Estimated by a model fitted to DFT

tetragonal AlGaAs$_{2}$(100) [zincblende (110)]/cubic RbGeI$_{3}$(110) junction / ML-r2SCAN+rVV10 / work of interfacial separation: 0.33 J m-2
orthorhombic P(010)/tetragonal Si$_{3}$Ge(110) [diamond structure (100)] junction / ML-r2SCAN+rVV10 / work of interfacial separation: 0.8 J m-2
C15 MgCu$_{2}$(111)/CsCl-type SmRh(111) junction / ML-r2SCAN+rVV10 / work of interfacial separation: 3.36 J m-2
hexagonal HfB$_{2}$(0001)/hexagonal Ta$_{2}$AlC(0001) junction / ML-r2SCAN+rVV10 / work of interfacial separation: 7.87 J m-2
Immm V3B4(001) on P63/mmc Ti(10-11) / ML-r2SCAN+rVV10 / work of interfacial separation: 5.35 J m-2
monoclinic AlNbO$_{4}$(20$\bar{1}$)/CdSb-type ZnAs(010) junction / ML-r2SCAN+rVV10 / work of interfacial separation: 0.44 J m-2
Sr(111) on ZnO(10−10) (wurtzite structure) / ML-r2SCAN+rVV10 (remark: this method failed a lab check: a work of adhesion's change between two substrates) / work of separation (WoS): 1.54 J m-2
orthorhombic BaH$_{2}$(100)/cubic Ba$_{2}$MgWO$_{6}$(100) junction / ML-r2SCAN+rVV10 / work of interfacial separation: 1.85 J m-2
MoSi2-type OsAl$_{2}$(110)/rhombohedral RbHoSe$_{2}$(10$\bar{1}$4) junction / ML-r2SCAN+rVV10 / work of interfacial separation: 1.09 J m-2
P-6m2 NbN(10-11) on Pm-3m NdB6(111) / ML-r2SCAN+rVV10 / work of interfacial separation: 2.7 J m-2
orthorhombic Y$_{3}$Ge$_{4}$(001)/antiperovskite Ti$_{3}$InN(100) junction / ML-r2SCAN+rVV10 / work of interfacial separation: 2.55 J m-2
hexagonal Hf$_{5}$Ge$_{3}$(10$\bar{1}$0)/orthorhombic CaZrO$_{3}$(100) junction / ML-r2SCAN+rVV10 (remark: this method failed a lab check: work of separation) / work of interfacial separation: 2.44 J m-2
orthorhombic BaAg$_{2}$(121)/δ-NbN(100) junction / ML-r2SCAN+rVV10 / work of interfacial separation: 1.16 J m-2
CsCl-type NdCd(111)/CsCl-type PrHg(111) junction / ML-r2SCAN+rVV10 / work of interfacial separation: 2.53 J m-2
orthorhombic CaAg(010)/bcc Na(110) junction / ML-r2SCAN+rVV10 / work of interfacial separation: 0.64 J m-2
Al(001) on TaN(110) (rock salt structure) / ML-r2SCAN+rVV10 (remark: this method has passed no lab check, and failed one on pairs that react) / work of separation (WoS): 3.18 J m-2